Predictions of a model fitted to DFT for real and hypothetical materials:

* film of PtAs2(100) on TmIn3(100): ML-r²SCAN+rVV10 (remark: this method failed a lab check) ideal work of separation (W_sep) 2.14 J/m2
* AsBaHMg (P3m1, #156): ML-HSE predicted energy band gap 2.41 eV
* Au(111) bonded to WSi2(101) (molybdenum disilicide structure): ML-r²SCAN+rVV10 (remark: this method failed a lab check) separation work 2.65 J/m2
* Cs2SSeSn2 (Pnma, #62), (1 0 0) face: ML-r²SCAN γ_surf 0.13 J/m2
* Y2V18Mo6As3 (Cmme): ML-r²SCAN enthalpy of formation -0.27 eV/atom
* BCd3O3Sb (P63/mmc, #194): ML-r²SCAN hole eff. mass 0.82 m0
* Pm-3m RuAl(100) on I4/mmm Bi2O2Se(112): ML-r²SCAN+rVV10 (remark: this method failed a lab check) ideal work of separation (W_sep) 2.78 J/m2
* amorphous SiO2/HfO2 gate stack with 50% Ag–50% La oxide dipole layer: ML-r²SCAN (remark: a learned potential made the glass; this method failed a lab check; the HfO2 is largely crystalline) threshold voltage shift -0.872 V
* Fm-3m BaO(100) on P-3m1 ZrSe2(0001), fit 2: ML-r²SCAN+rVV10 (remark: this method failed a lab check) ideal work of separation (W_sep) 0.49 J/m2
* GeNa8O6 (I-4, #82): ML-HSE predicted energy band gap 3.55 eV
* Ag3As4Ca9S21Y3 (C2/m, #12): ML-r²SCAN+rVV10 (remark: without LO-TO splitting) maximum zone-center phonon frequency (no LO-TO splitting) 360 cm^-1
* Cu3O5Sn2 (P21/c, #14), (1 0 -2) face: ML-r²SCAN+rVV10 WF 4.89 eV
* CuTi2Zn6 (Cmmm, #65): ML-r²SCAN electrical resistivity at 300 K 32.1 uOhm cm
* AlAu4In (C2/m, #12): ML-r²SCAN modulus of elasticity in shear 22.4 GPa
* film of TaS3(10-2) on MoSi2(001): ML-r²SCAN+rVV10 (remark: this method failed a lab check) ideal work of separation (W_sep) 0.79 J/m2
* CuNdS2 (P21/c, #14), vanadium dopant on a Cu site: ML-HSE (remark: further charges may be stable; 4f levels left out) (+/0) thermodynamic transition level above the valence band edge 1.66 eV
* Al(111) bonded to YPO4(100) (zircon structure): ML-r²SCAN+rVV10 with HSE06 band edges barrier height ΦBn 2.91 eV
* Rh(111) bonded to TiC(110) (rock salt structure): ML-r²SCAN+rVV10 (remark: this method failed a lab check) separation work 5.29 J/m2
* Fm-3m BaS(100) on P63mc CuI(10-10): ML-r²SCAN+rVV10 (remark: this method failed a lab check) ideal work of separation (W_sep) 0.54 J/m2
* Ge3O8Ti (Cmmm, #65): ML-evGW0 predicted energy band gap 4.27 eV
* MgPd (P4/mmm, #123), (1 0 1) face: ML-r²SCAN WF 4.21 eV
* Sc6MoO12 (R-3), Sc on Mo's site: ML-r²SCAN with HSE06 band edges (remark: further charges may be stable) (+/0) thermodynamic transition level above the valence band edge 0.89 eV
* Ba2UO4 (P63/mmc), (11-24) surface: an ML model of the study of adsorption in HSE06+D4 (starting from r²SCAN's structures) energy of adsorption of H2O from the D4-corrected HSE06 hybrid functional -1.06 eV
* amorphous Si20Sb18As9Se53: ML-HSE (remark: a learned potential made the glass) predicted Eg excluding tail states 2.20 eV
* amorphous (Hf0.62Si0.38)O2: ML-r²SCAN (remark: a learned potential made the glass) static dielectric constant 11.5
* Rb2LiAlF6 (Fm-3m): ML-r²SCAN electronic part of the relative permittivity at the r²SCAN level 2.11
* amorphous arsenic-antimony-selenium-sulfur (29 at.% As, 17 at.% Sb, 30 at.% Se and 24 at.% S): ML-HSE (remark: a learned potential made the glass) predicted Eg excluding tail states 2.15 eV
* Al3Cu4LaNi12SrY3 (R3m, #160): ML-r²SCAN modulus of elasticity in shear 51 GPa
* junction between InP0.5As0.5 and Zn0.5Mg0.5Se0.4375Te0.5625 grown on InP(001): ML-HSE06 + SOC (remark: this method failed a lab check) conduction band offset Ec(Zn0.5Mg0.5Se0.4375Te0.5625) − Ec(InAs0.5P0.5) 1.05 eV
* stillwellite-type BLaO5Si (P31, #144), Sm dopant on a La site, at the chemical potential limit most favorable to the defect: ML-r²SCAN with HSE06 band edges (remark: further charges may be stable) midgap formation energy 0.13 eV
* Y2GaSiI2 (P3m1): ML-r²SCAN K0 23.2 GPa
* Mg(0001) contact to LaSF(001): ML-r²SCAN+rVV10 with HSE06 band edges (remark: this method failed a lab check) barrier height ΦBn -0.30 eV